Please note that all values here are machine-learned estimates of the indicated method's results, not actual calculations or measurements. Some random noise has been added.

With ML-r2SCAN+rVV10, the work of separation (relaxed separated slabs minus the joined interface, per unit area, with the impurity on its preferred side) for Ta(110) deposited over nitrogen at an areal density of 6.9 nm^-2 on Nb2O5(111) (remark: this method failed a lab check: a work of adhesion's change between two substrates) is 1.8 J/m2.
The table lists the ML-hybrid DFT (HSE06) binding energy for neutral pair from neutral constituents (energy released on pairing) for substitutional iron paired with substitutional tantalum in diamond cubic silicon as about 2.33 eV.
The entry for an added hydrogen atom on top of the layer and the Br_Se substitutional defect on neighbouring sites in single-layer MoSe2 records the ML-hybrid DFT (HSE06) binding energy (neutral pair relative to its separate neutral parts, positive if bound) as 0.9 eV.
System: a cluster of one B and one Te substituted next to a vacancy in elemental silicon-I (remark: all defects neutral); functional: ML-hybrid DFT (HSE06); total cluster binding energy: 3.7 eV.
According to ML-DFT (r2SCAN), the segregation energy (energy change on moving the dopant from inside the semiconductor to its most stable interface site) for aluminum at an interstitial site in the interfacial region of NiAl/Ge(110) (remark: an idealized interface) equals -2.5 eV.
If you need the complex binding energy (neutral pair from neutral constituents, positive means attraction) for a phosphorus–lithium defect pair (P_Si–Li_Si) in diamond cubic silicon, ML-hybrid DFT (HSE06) gives 2.6 eV.
For the Ca–Zr complex (Ca_Zn–Zr_Zn) in cubic ZnS, we find the ML-hybrid DFT (HSE06) binding energy (positive if they attract) (between neutral defects) to be 0.7 eV.
When a single sulfur interstitial where Nb3Pt meets Si(001) (remark: an idealized interface) is treated with ML-DFT (r2SCAN), the interfacial dopant segregation energy is -2.07 eV.
The ML-hybrid DFT (HSE06) trap binding energy (last interstitial only, all species neutral, positive if trapped) for iron at an interstitial site held at a vacant site bordered by two Zn in substitutional positions in Si-I is 2.2 eV.
The ML-hybrid DFT (HSE06) data give the neutral-state binding energy for strontium occupying one Te site immediately neighbouring the gold adatom in single-layer MoTe2 as 1.2 eV.
The short answer is that the ML-hybrid DFT (HSE06) binding energy for neutral pair from neutral constituents (isolated defects minus complex) for Zr on Ga's site next to interstitial N in zinc-blende GaAs (F-43m) is 2.6 eV.
The dopant segregation energy (positive if the dopant prefers the semiconductor interior to every interface site) for tungsten at an interstitial site at the interface of Si(001) with an overlayer of Ti2Pd3 (relaxed from COD 1522188) (remark: an idealized interface), according to ML-DFT (r2SCAN), is -2.20 eV.
Checked the ML-hybrid DFT (HSE06) binding energy (positive if they attract) (between neutral defects) for the V$_{\mathrm{Ca}}$–B$_{\mathrm{Ca}}$ center in cubic calcium fluoride (CaF$_2$) (Fm$\bar{3}$m, no. 225) and got about 6.5 eV.
The ML-hybrid DFT (HSE06) prediction for the Eb (neutral pair from neutral constituents, isolated defects minus complex) of the zirconium–tungsten complex (Zr_B–W_i) in h-boron nitride is 1.8 eV.
The ML-DFT (r2SCAN) prediction for the bulk-to-interface segregation energy of interstitial manganese at an interface site in the ZrGe2 (C49)/Si(001) stack (remark: an idealized interface) is -2.43 eV.
We report the ML-hybrid DFT (HSE06) E_bind (neutral pair from neutral constituents, energy released on pairing) for Ta at an interstitial site complexed with Ge on the Ga site in beta-Ga2O3 (C2/m) as -0.3 eV.
The ML-DFT (r2SCAN) prediction for the interfacial dopant segregation energy of the Mg_Ge substitutional defect where OsB2 meets Ge(001) (remark: an idealized interface) is about -2.07 eV.
For Cu(111) deposited over 1/3 ML of sulfur on B-terminated MgB2(10-14) (remark: this method has passed no lab check, and failed one on pairs that react), the ML-r2SCAN+rVV10 impurity-modified work of separation is about 1.73 J/m2.
